Properties predicted by machine learning (not simulated directly):

With ML-r2SCAN+rVV10, we obtain for CaHfThMgN$_{4}$ (01-18) (space group R-3m) a surface energy per unit area of 1.16 J/m2.